Output of a DFT surrogate for known or invented materials

- SrWO$_4$(101) with a MnAs(10$\bar{1}$0) overlayer: ML-r2SCAN+rVV10 with HSE06 band edges (remark: this method failed a lab check) n-type Schottky barrier 3.04 eV
- Sc$_2$Se$_3$(001) with a ThTe(110) overlayer: ML-r2SCAN+rVV10 with HSE06 band edges (remark: this method failed a lab check) n-type Schottky barrier 0.10 eV
- MgPSe$_3$(0001) with a NbC(100) overlayer, coincidence cell 2: ML-r2SCAN+rVV10 with HSE06 band edges (remark: this method failed a lab check) n-type Schottky barrier 0.43 eV
- GaPO$_4$(0001) with a ScNi$_2$(111) overlayer: ML-r2SCAN+rVV10 with HSE06 band edges (remark: this method failed a lab check) n-type Schottky barrier 1.23 eV
- P4/mbm Ta3B2(110) on Ia-3 In2O3(100): ML-r2SCAN+rVV10 with HSE06 band edges (remark: this method failed a lab check) n-type Schottky barrier -0.48 eV
- AlN(0001)B with a Ti$_2$Se(010) overlayer, coincidence cell 3: ML-r2SCAN+rVV10 with HSE06 band edges (remark: this method failed a lab check) n-type Schottky barrier 1.83 eV
- InSe(0001) (P6$_3$/mmc) with a Fe(110) overlayer: ML-r2SCAN+rVV10 with HSE06 band edges (remark: this method failed a lab check) n-type Schottky barrier 0.44 eV
- CaSe(100) with a Cu$_2$SnTe$_3$(010) overlayer: ML-r2SCAN+rVV10 with HSE06 band edges (remark: this method failed a lab check) n-type Schottky barrier 1.74 eV
- TeO$_3$(11$\bar{2}$0) with a SrPd$_5$(0001) overlayer, coincidence cell 2: ML-r2SCAN+rVV10 with HSE06 band edges (remark: this method failed a lab check) n-type Schottky barrier -0.24 eV
- Bi$_2$Al$_4$O$_9$(010) with an Ag(100) overlayer: ML-r2SCAN+rVV10 with HSE06 band edges (remark: this method failed a lab check) n-type Schottky barrier 1.05 eV
- SnO$_2$(110) with a CoB(110) overlayer, coincidence cell 4: ML-r2SCAN+rVV10 with HSE06 band edges (remark: this method failed a lab check) n-type Schottky barrier -0.18 eV
- P21/m Pt6Si5(001) on Pbca PdS2(001): ML-r2SCAN+rVV10 with HSE06 band edges (remark: this method failed a lab check) n-type Schottky barrier 0.34 eV
- Ba$_4$As$_2$O(110) with a PaN(100) overlayer: ML-r2SCAN+rVV10 with HSE06 band edges (remark: this method failed a lab check) n-type Schottky barrier -0.02 eV
- AgGaTe$_2$(103) with a Mo$_3$Te$_4$(10$\bar{1}$1) overlayer: ML-r2SCAN+rVV10 with HSE06 band edges (remark: this method failed a lab check) n-type Schottky barrier 0.79 eV
- Fd-3m LaMg2(110) on F-43m SiGe(110): ML-r2SCAN+rVV10 with HSE06 band edges (remark: this method failed a lab check) n-type Schottky barrier 0.66 eV
- ZnGa$_2$O$_4$(100) with a ZrNi$_3$(0001) overlayer: ML-r2SCAN+rVV10 with HSE06 band edges (remark: this method failed a lab check) n-type Schottky barrier 0.65 eV
- Bi$_2$Se$_3$(0001) with a ThP(100) overlayer: ML-r2SCAN+rVV10 with HSE06 band edges (remark: this method failed a lab check) n-type Schottky barrier -0.94 eV
- Pnma PdSi(011) on P63mc InN(0001)A: ML-r2SCAN+rVV10 with HSE06 band edges (remark: this method failed a lab check) n-type Schottky barrier -0.68 eV
- Cs$_2$ZrCl$_6$(100) with a TiC(100) overlayer: ML-r2SCAN+rVV10 with HSE06 band edges (remark: this method failed a lab check) n-type Schottky barrier 1.84 eV
- Bi$_2$In$_4$S$_9$(100) with an Al(100) overlayer: ML-r2SCAN+rVV10 with HSE06 band edges (remark: this method failed a lab check) n-type Schottky barrier 0.02 eV
- P4/mmm MnPt(001) on I4/mmm Ba2ZrS4(001): ML-r2SCAN+rVV10 with HSE06 band edges (remark: this method failed a lab check) n-type Schottky barrier -0.79 eV
- Bi$_2$Te$_3$(0001) with a LaRh$_2$(110) overlayer: ML-r2SCAN+rVV10 with HSE06 band edges (remark: this method failed a lab check) n-type Schottky barrier -0.45 eV
- Pb$_2$ZrTiO$_6$(110) [perovskite (100)] with a PdTe(0001) overlayer: ML-r2SCAN+rVV10 with HSE06 band edges (remark: this method failed a lab check) n-type Schottky barrier 1.99 eV
- Pb$_2$O$_3$(10$\bar{1}$) with a TbAs(100) overlayer: ML-r2SCAN+rVV10 with HSE06 band edges (remark: this method failed a lab check; 4f levels left out) n-type Schottky barrier 0.34 eV
- Sc$_2$O$_2$S(0001) with a Ta(100) overlayer: ML-r2SCAN+rVV10 with HSE06 band edges (remark: this method failed a lab check) n-type Schottky barrier 0.63 eV
- Sr$_2$Ge(001) with a TiC(100) overlayer: ML-r2SCAN+rVV10 with HSE06 band edges (remark: this method failed a lab check) n-type Schottky barrier 0.63 eV
- ZnSiO$_3$(010) with a PtCoO$_2$(01$\bar{1}$2) overlayer: ML-r2SCAN+rVV10 with HSE06 band edges (remark: this method failed a lab check) n-type Schottky barrier 2.25 eV
- Ta$_2$O$_5$(110) with a TaC(100) overlayer: ML-r2SCAN+rVV10 with HSE06 band edges (remark: this method failed a lab check) n-type Schottky barrier 0.92 eV
- ZnP$_2$(001) with a Nb$_3$Pt(111) overlayer: ML-r2SCAN+rVV10 with HSE06 band edges (remark: this method failed a lab check) n-type Schottky barrier 0.87 eV
- AlSb(111)A with a Pt$_2$Si(100) overlayer, coincidence cell 3: ML-r2SCAN+rVV10 with HSE06 band edges (remark: this method failed a lab check) n-type Schottky barrier 0.94 eV
- K$_2$Se$_3$(010) with an Ag(111) overlayer: ML-r2SCAN+rVV10 with HSE06 band edges (remark: this method failed a lab check) n-type Schottky barrier 0.22 eV
- CuAlS$_2$(110) with a NbSi$_2$(10$\bar{1}$0) overlayer: ML-r2SCAN+rVV10 with HSE06 band edges (remark: this method failed a lab check) n-type Schottky barrier 1.66 eV